Estimates from a network trained on simulations for materials that may not exist (not first-principles results):

We ran ML-r2SCAN+rVV10 shifted to the HSE06 gap on Sn5CaTe6 (R-3) and found that its n(0) is 5.14.